# A fitted model's guesses for known or invented materials (not simulated directly)

According to ML-G0W0 with spin-orbit coupling, monoclinic Al2ZnBaS5 (P21, No. 4) has a predicted band gap of 4.9 eV.

According to ML-hybrid DFT (HSE06), monoclinic C6Li4CuGe4O2 (P21/c, No. 14) has a predicted band gap of 1.0 eV.

According to ML-hybrid DFT (HSE06), monoclinic SnNiF7 (P21, No. 4) has a predicted band gap of 2.8 eV.

According to ML-DD-r2SCANH with spin-orbit coupling, tetragonal Mg2SiTe4 (I-42m, No. 121) has a predicted band gap of 2.8 eV.

At the ML-hybrid DFT (HSE06) level, triclinic Ta2Li4O7 (P-1, No. 2) shows a predicted band gap of 5.8 eV.

At the ML-DD-r2SCANH with spin-orbit coupling level, monoclinic Sn7TiBa8O24 (Cm, No. 8) shows a predicted band gap of 4.3 eV.

According to ML-hybrid DFT (HSE06), KTlSr2Cl6 (R3) has a predicted band gap of 5.6 eV.

At the ML-hybrid DFT (HSE06) level, orthorhombic TlS2 (Cmcm, No. 63) shows a predicted band gap of 0.3 eV.

According to ML-hybrid DFT (HSE06), triclinic Mn5YSr2SbO14 (P-1, No. 2) has a predicted band gap of 0.6 eV.

At the ML-HSEsol level, tetragonal CdMgS2 (P-4m2, No. 115) shows a predicted band gap of 3.1 eV.

According to ML-G0W0 with spin-orbit coupling, Ni2SeS (P-4m2) has a predicted band gap of 0.7 eV.

At the ML-hybrid DFT (HSE06) level, rhombohedral Bi3SnCd3Cu9S13 (R3c, No. 161) shows a predicted band gap of 1.4 eV.